Surrogate-model predictions

Q: What does surrogate r²SCAN+rVV10 give for Pm-3m AuZn(111) on Im-3m V(110)?
A: The work of separation is 3.49 J/m².

Q: What does surrogate r²SCAN+rVV10 give for cubic Xe(110) with a cubic KCl(100) overlayer?
A: The work of separation is 0.1 J/m².

Q: What does surrogate r²SCAN+rVV10 give for tetragonal Ta2B(101) with a 3C-Ag(100) overlayer?
A: The work of separation is 2.95 J/m².

Task: estimate the surrogate r²SCAN+rVV10 result for cubic VN(100) with a hexagonal WB2(0001) overlayer.
Answer: work of separation 3.36 J/m²